ML-r²SCAN+rVV10 gives 1L BiOBr supported on PtTe a unrelaxed work of separation of 0.24 J/m².
ML-r2SCAN gives Hf₂Sc₂Zr (space group Cmcm) a plasma frequency of 3.03 eV.
ML-r²SCAN+rVV10 predicts that B₁₃Cl₂H₁₁N (space group P1̄) has a predicted band gap of 4.03 eV.
ML-HSE06 gives SnPb2N3F3 (space group Cmmm) a predicted band gap of 1.52 eV.
ML-r²SCAN+rVV10 gives AuIn₂KS₃Se (space group P3m1) a mean electron effective mass of 0.29 electron masses.
ML-r²SCAN with HSE06 band edges gives a CaAl₂/β-Ga₂O₃ (001) Schottky contact (remark: this method failed a lab check) an electron barrier of -0.10 eV.
ML-HSE06 predicts that CsSc2HAs2O8 (space group Cmce) has an electronic permittivity of 3.07.
ML-r2SCAN predicts that BeCsErTe₃ (space group Cmcm) (temperature: 300) has a mean lattice thermal conductivity with one isotope of each element at 300 K by the Boltzmann equation in r2SCAN of 1.07 W/(m K).
ML-r2SCAN predicts that the (010) face of AgCr₂O₈Tl (space group P2/c) has a surface energy of 0.27 J/m².
ML-r2SCAN gives Ca₄GeO₂₀Si₄Ti₃ (space group P1̄) a hole mass of 5.5 m_e.
ML-r²SCAN+rVV10 predicts that YGa₂ (112̄0) on a GaS (0001) substrate (remark: this method failed a lab check) has a work of separation of 0.42 J/m².
ML-r2SCAN predicts that Ca2La8Si9Sn5Au12 (space group P-4m2) has a plasma frequency of 2.62 eV.